Rough figures, taken from calculations and perturbed at random.

The approximate r²SCAN result for the unrelaxed work of separation of a-HfSiO₄ with a largely disordered HfPt overlayer, with 4.5 O/nm² at the interface (remark: a learned potential made the glass) is about 3.40 J/m².
Evaluating the unrelaxed work of separation for Bi₂Te₃ monolayer supported on VS₂ with approximate r²SCAN+rVV10 gives about 0.3 J/m².
The unrelaxed work of separation for monolayer arsenene on TiC(100), according to approximate r²SCAN+rVV10, is 1.1 J/m².
The approximate r²SCAN number for the unrelaxed work of separation of a-Al₂O₃ with an AgZn overlayer (remark: a learned potential made the glass) is 0.85 J/m².
The approximate r²SCAN+rVV10 data give the unrelaxed work of separation for MoSSe monolayer (S side down) supported on ZrTe₂ as about 0.4 J/m².
Modelling a-Al₂O₃ with a crystalline TaN overlayer (remark: a learned potential made the glass) with approximate r²SCAN, one finds that the unrelaxed work of separation is about 1.04 J/m².
In the case of a-HfO₂ with a Rh₃W overlayer (remark: a learned potential made the glass), the unrelaxed work of separation from approximate r²SCAN is 1.78 J/m².
Next is a-HfO₂ with an AlMg overlayer (remark: a learned potential made the glass), where approximate r²SCAN puts the unrelaxed work of separation at about 2.1 J/m².
The unrelaxed work of separation for crystalline Cr3Hf on amorphous ZrO2 with 4.5 O/nm² between them (remark: a learned potential made the glass), according to approximate r²SCAN, is about 3.6 J/m².
For monolayer WS2 on Ru(11-20), the unrelaxed work of separation at the approximate r²SCAN+rVV10 level of theory is about 2.33 J/m².
We report the approximate r²SCAN+rVV10 unrelaxed work of separation for PdSe₂ monolayer supported on Co(101̄0) (remark: the sheet didn't stay whole) as about 3.90 J/m².
Modelling a-ZrO₂ with a crystalline Zr₃W overlayer (remark: a learned potential made the glass) with approximate r²SCAN, one finds that the unrelaxed work of separation is 4.06 J/m².
Question: For crystalline TiWN2 on amorphous HfO2 with 4.5 O/nm² between them (remark: a learned potential made the glass), what is the unrelaxed work of separation in approximate r²SCAN? Answer: about 4.09 J/m².
Our approximate r²SCAN+rVV10 estimate of the unrelaxed work of separation for monolayer Bi2Se3 on NiAl(110) (remark: the sheet didn't stay whole) is about 1.7 J/m².
The approximate r²SCAN data give the unrelaxed work of separation for a-Al₂O₃ with an OsZr overlayer (remark: a learned potential made the glass) as about 3.3 J/m².
Approximate r²SCAN unrelaxed work of separation for a-ZrO₂ with a crystalline Hf overlayer (remark: a learned potential made the glass): 4.7 J/m².
For a-Al₂O₃ with a CrHf overlayer (remark: a learned potential made the glass), the unrelaxed work of separation at the approximate r²SCAN level of theory is 3.70 J/m².
The predicted unrelaxed work of separation for a-Al₂O₃ with a largely disordered Ca₃Nb overlayer, with 4.5 O/nm² at the interface (remark: a learned potential made the glass), using approximate r²SCAN, is about 2.9 J/m².
